Machine-learning estimates, not calculations

- orthorhombic Hf3AlN(021) covered by cubic yttrium dihydride (110): ML-predicted r2SCAN+rVV10 work of separation 2 J/m²
- P63/mmc Zn(0001) on R-3m RbLuS2(0001): ML-predicted r2SCAN+rVV10 (remark: this method failed a lab check: work of separation) work of separation 0.3 J/m²
- cubic Co2FeAl(111) covered by cubic SmRh(100): ML-predicted r2SCAN+rVV10 work of separation 4.4 J/m²
- rhombohedral NaInS2(10-14) covered by hexagonal tungsten disulfide (0001): ML-predicted r2SCAN+rVV10 work of separation 0.3 J/m²
- monoclinic zirconia(110) covered by tetragonal TiAlN2(001) [rock salt (100)]: ML-predicted r2SCAN+rVV10 (remark: this method failed a lab check: work of separation) work of separation 2 J/m²
- Pnma Co2Si(001) on P6/mmm VB2(10-12): ML-predicted r2SCAN+rVV10 work of separation 4.1 J/m²
- P-3m1 HfSe2(0001) on R-3m RbTmO2(10-11): ML-predicted r2SCAN+rVV10 work of separation 0.3 J/m²
- cubic cesium lead fluoride (100) covered by orthorhombic zirconium monosilicide (010): ML-predicted r2SCAN+rVV10 (remark: this method failed a lab check: work of separation) work of separation 0.7 J/m²
- orthorhombic Pt3Ge2(101) covered by tetragonal Gd2BiO2(101): ML-predicted r2SCAN+rVV10 work of separation 1.5 J/m²
- orthorhombic barium disilicate (100) covered by hexagonal actinium chloride (10-10): ML-predicted r2SCAN+rVV10 work of separation 0.7 J/m²
- cubic magnesium sulfide (100) covered by cubic YMg(110): ML-predicted r2SCAN+rVV10 (remark: this method failed a lab check: work of separation) work of separation 1 J/m²
- orthorhombic barium magnesium fluoride (010) covered by orthorhombic calcium zirconate (100): ML-predicted r2SCAN+rVV10 work of separation 1.1 J/m²
- orthorhombic CsS(010) covered by cubic aluminum antimonide (111)B: ML-predicted r2SCAN+rVV10 work of separation 0.5 J/m²
- monoclinic hafnium trisulfide (001) covered by orthorhombic rhodium(III) oxide (100): ML-predicted r2SCAN+rVV10 work of separation 1.1 J/m²
- cubic boron nitride (110) covered by cubic cobalt(111): ML-predicted r2SCAN+rVV10 (remark: this method failed a lab check: work of separation) work of separation 2.1 J/m²
- Pm-3m TbZn(110) on Fm-3m SrO(100): ML-predicted r2SCAN+rVV10 (remark: this method failed a lab check: work of separation) work of separation 1 J/m²